Surrogate-model predictions

Task: estimate the estimated r²SCAN+rVV10 result for tetragonal LaOCl (001) with an orthorhombic ScAlN2 (110) [wurtzite (10-10)] overlayer.
Answer: work of separation 0.49 J/m²

Task: estimate the estimated r²SCAN+rVV10 result for half-Heusler LiAlSi (110) with a cubic YZn (110) overlayer (remark: this method failed a lab check: work of separation).
Answer: work of separation 1.86 J/m²

Q: What does estimated r²SCAN+rVV10 give for P63/mmc Ti2GaN(0001) on Fm-3m TiC(100)?
A: The work of separation is 4.29 J/m².

Task: estimate the estimated r²SCAN+rVV10 result for C2/m Ni3Sn4(100) on Cmc21 Bi2GeO5(100) (remark: this method failed a lab check: work of separation).
Answer: work of separation 1.26 J/m²

Task: estimate the estimated r²SCAN+rVV10 result for WC-type ZrTe (10-10) with a D03 LaMg3 (111) overlayer.
Answer: work of separation 1.32 J/m²

Q: What does estimated r²SCAN+rVV10 give for cubic NbO (110) with a monoclinic CuAl (001) overlayer?
A: The work of separation is 2.58 J/m².

Task: estimate the estimated r²SCAN+rVV10 result for CsCl-type TbZn (111) with a hexagonal ZrB2 (0001) overlayer.
Answer: work of separation 3.68 J/m²

Q: What does estimated r²SCAN+rVV10 give for I4/mmm In(110) on P41212 SiO2(001) (remark: this method failed a lab check: work of separation)?
A: The work of separation is 1.18 J/m².

Q: What does estimated r²SCAN+rVV10 give for hexagonal Mg (10-10) with a hexagonal Hf (10-11) overlayer?
A: The work of separation is 2.37 J/m².

Task: estimate the estimated r²SCAN+rVV10 result for trigonal MgBe2N2 (0001) with an α-Ti3AlC2 (0001) overlayer (remark: this method failed a lab check: work of separation).
Answer: work of separation 3.35 J/m²

Q: What does estimated r²SCAN+rVV10 give for cubic ScAl3 (110) with a hexagonal NbN (10-10) overlayer?
A: The work of separation is 2.87 J/m².

Task: estimate the estimated r²SCAN+rVV10 result for α-MoGe2 (001) with a hexagonal Dy (0001) overlayer.
Answer: work of separation 3.65 J/m²

Task: estimate the estimated r²SCAN+rVV10 result for cubic Cu3TaSe4 (110) with a cubic LiBr (100) overlayer.
Answer: work of separation 0.4 J/m²

Task: estimate the estimated r²SCAN+rVV10 result for F-43m BeSe(111)A on R3m InSe(0001).
Answer: work of separation 0.26 J/m²

Q: What does estimated r²SCAN+rVV10 give for pyrite-type CuS2 (110) with a tetragonal Mo2B (001) overlayer?
A: The work of separation is 4.14 J/m².

Task: estimate the estimated r²SCAN+rVV10 result for tetragonal AlGaAs2 (100) [zincblende (110)] with a zircon-type CaCrO4 (101) overlayer.
Answer: work of separation 0.91 J/m²

Q: What does estimated r²SCAN+rVV10 give for rhombohedral LiNbO3 (11-20) with a chalcopyrite AgGaTe2 (110) overlayer?
A: The work of separation is 0.45 J/m².

Task: estimate the estimated r²SCAN+rVV10 result for tetragonal CuAlSe2 (110) with a cubic AgBr (100) overlayer.
Answer: work of separation 0.57 J/m²

Task: estimate the estimated r²SCAN+rVV10 result for cubic ScPt (110) with a hexagonal HfB2 (10-11) overlayer.
Answer: work of separation 2.93 J/m²

Task: estimate the estimated r²SCAN+rVV10 result for cubic SrTl (100) with a B2 VTc (100) overlayer.
Answer: work of separation 2.56 J/m²

Q: What does estimated r²SCAN+rVV10 give for Ta (110) in contact with B-terminated ScB2 (0001) (remark: this method has passed no lab check, and failed one on pairs that react)?
A: The work of separation is 7.71 J/m².

Q: What does estimated r²SCAN+rVV10 give for bcc V (110) with a C15 YNi2 (100) overlayer?
A: The work of separation is 4.11 J/m².

Task: estimate the estimated r²SCAN+rVV10 result for Pm-3m KTaO3(100) on Fm-3m KF(100).
Answer: work of separation 0.33 J/m²

Task: estimate the estimated r²SCAN+rVV10 result for Pnnm CuSe2(101) on Fm-3m Co2FeAl(100).
Answer: work of separation 3.21 J/m²

Q: What does estimated r²SCAN+rVV10 give for tetragonal RuIn3 (101) with a cubic ScF3 (110) overlayer?
A: The work of separation is 0.46 J/m².

Q: What does estimated r²SCAN+rVV10 give for Imm2 Cu2SnTe3(010) on Fd-3m NdPt2(110)?
A: The work of separation is 1.71 J/m².

Task: estimate the estimated r²SCAN+rVV10 result for P63/m Ti3Se4(10-10) on Pm-3m ScF3(110) (remark: this method failed a lab check: work of separation).
Answer: work of separation 0.83 J/m²

Task: estimate the estimated r²SCAN+rVV10 result for rhombohedral CaSnF6 (11-20) with a fcc Rh (110) overlayer (remark: this method failed a lab check: work of separation).
Answer: work of separation 0.7 J/m²

Q: What does estimated r²SCAN+rVV10 give for hexagonal CaAgAs (0001) with a hexagonal Co (0001) overlayer (remark: this method failed a lab check: work of separation)?
A: The work of separation is 1.22 J/m².

Task: estimate the estimated r²SCAN+rVV10 result for rhombohedral RbLaS2 (0001) with a hexagonal Ti (0001) overlayer (remark: this method failed a lab check: work of separation).
Answer: work of separation 0.28 J/m²

Q: What does estimated r²SCAN+rVV10 give for P4/mbm YB4(100) on F-43m GaAs(111)B (remark: this method failed a lab check: work of separation)?
A: The work of separation is 2.38 J/m².

Q: What does estimated r²SCAN+rVV10 give for P21/m TaSe3(10-1) on P63mc InN(0001)A (remark: this method failed a lab check: work of separation)?
A: The work of separation is 0.77 J/m².